Estimated by a model fitted to DFT

1. bulk 2H-WS2, substitutional indium on the tungsten sublattice next to a tantalum atom occupying a tungsten site: estimated HSE06 binding energy, neutral complex from neutral partners -0.2 eV
2. quartz-type GeO2, interstitial P in charge state +3: ML-estimated HSE06 kinetic barrier to long-range diffusion 1.57 eV
3. orthorhombic Si2N2O, substitutional Cl on the N sublattice paired with O at a N site: surrogate HSE06 binding energy (positive if they attract) (Cl_N(0) + O_N(-1) → Cl_N–O_N(-1)) 1.14 eV
4. polar orthorhombic HfO2, first-neighbour pair formed by a single Sr atom replacing Hf and the Fe interstitial: ML-predicted HSE06 binding energy (positive if they attract) (Sr_Hf(-2) + Fe_i(+2) → Sr_Hf–Fe_i(0)) 1.14 eV
5. alpha-quartz SiO2 (space group P3221), C_O-Sr_Si complex: ML-predicted HSE06 binding energy evaluated at mid-gap 2.67 eV
6. La2O3 (space group P-3m1), S_O–V_O pair [-2], hexagonal: estimated r2SCAN migration enthalpy 2.87 eV
7. bixbyite Sc2O3, N interstitial in the -1 charge state: ML-predicted HSE06 hopping barrier for long-range diffusion 1.57 eV
8. 4H-SiC, Cl on C's site next to interstitial Mn: ML-HSE06 (remark: shallow levels aren't counted) ε(+3/+2) above the valence band maximum 0.84 eV
9. silicon, complex of a hydrogen atom at an interstitial site and an extra, interstitial silicon atom: surrogate HSE06 binding energy, neutral complex from neutral partners 2.33 eV
10. beta-Ga2O3 (space group C2/m), first-neighbour pair formed by a single N atom replacing O and interstitial Cr: estimated HSE06 binding energy for all-neutral constituents 2.09 eV
11. wurtzite ZnO, Hf_Zn-Nb_Zn pair: surrogate HSE06 charge-conserving binding energy for Hf_Zn(+2) + Nb_Zn(+1) → Hf_Zn–Nb_Zn(+3) -0.76 eV
12. diamond-cubic Ge, Cu-on-Ge substitution immediately neighbouring In at a site normally held by Ge: surrogate HSE06 binding energy (positive if they attract) (between neutral defects) 0.65 eV